We used a machine-learned model to estimate what the named method would give for every value below; these are not calculations or measurements. Some random noise has been added.

If ML-predicted DFT-HSE06 is used for a Hf–Ti defect pair (Hf_{i}–Ti_{Sn}) in tetragonal SnO, the resulting binding energy of the complex (energy cost of separating the pair) for neutral pair from neutral constituents is about -0.5 eV.
The ML-predicted DFT-HSE06 E_b for neutral defects (positive means attraction) for the complex formed by the silver interstitial and the manganese interstitial in wurtzite gallium mononitride (#186) is about 1.40 eV.
Evaluating the binding energy (positive if they attract) (between neutral defects) for Pd<sub>i</sub>-H<sub>i</sub> in gallium arsenide with ML-predicted DFT-HSE06 gives 1.5 eV.
Evaluating the E_bind (isolated defects minus complex) for neutral pair from neutral constituents for interstitial hafnium next to a sulfur-for-carbon substitution in 4H-carborundum (P63mc) with ML-predicted DFT-HSE06 gives 0.0 eV.
The ML-predicted DFT-HSE06 result for the binding energy (positive if they attract) (between neutral defects) of a pair made of an interstitial tungsten atom and a lithium substitutional on hafnium in monoclinic HfO2 (P21/c) is 8.84 eV.
The entry for the Cl_O–Re_Al complex in θ-Al₂O₃ (C2/m) records the ML-predicted DFT-HSE06 binding energy (positive if they attract) (between neutral defects) as 0.3 eV.
The E_b (neutral defects, positive means attraction) for nickel substituting for indium paired with arsenic substituting for phosphorus in InP (indium phosphide), according to ML-predicted DFT-HSE06, is about -0.08 eV.
For interstitial Au next to interstitial Cu in Si2N2O (Cmc21), the ML-predicted DFT-HSE06 complex binding energy (neutral pair from neutral constituents, energy cost of separating the pair) is about 3.1 eV.
At the ML-predicted DFT-HSE06 level, the binding energy (positive if they attract) (between neutral defects) for a vacancy of Zr next to Pd on Si's site in ZrSiO4 (I41/amd) is about 2.6 eV.
For the binding energy (positive if they attract) (between neutral defects) of a defect pair of a native boron interstitial and a substitutional oxygen impurity at the nitrogen site in zinc-blende boron nitride, ML-predicted DFT-HSE06 yields 1.01 eV.
In the ML-predicted DFT-HSE06 description of a pair made of a hydrogen dopant on an oxygen site and a sodium dopant on an yttrium site in cubic Y<sub>2</sub>O<sub>3</sub>, the binding energy (positive if they attract) (between neutral defects) is 2.38 eV.
Within ML-predicted DFT-HSE06, the binding energy of the complex (neutral defects, > 0 is attractive) for a vacancy on the Al sublattice neighboring a Li interstitial in corundum (aluminum oxide) comes to 8.1 eV.
The ML-predicted DFT-HSE06 prediction for the binding energy (positive if they attract) (between neutral defects) of Cl on O's site next to S on O's site in cubic Y2O3 (Ia-3) is 0.33 eV.
Evaluating the pair binding energy (neutral defects, positive means attraction) for tungsten at an interstitial site neighboring copper at an interstitial site in rutile germanium(IV) oxide with ML-predicted DFT-HSE06 gives 0.3 eV.
The ML-predicted DFT-HSE06 value of the E$_b$ (isolated defects minus complex) for neutral defects for F on C's site next to Nb on Si's site in 3C-SiC (F-43m) is 1.8 eV.
